Predictions of a model fitted to DFT.

When Hg2BeTe3 (space group Cc) (carriers: holes) is calculated with ML-HSE06 with spin-orbit coupling where it matters, averaged at 300 K, over all directions, the mean hole mass in HSE06 is 0.40 mₑ.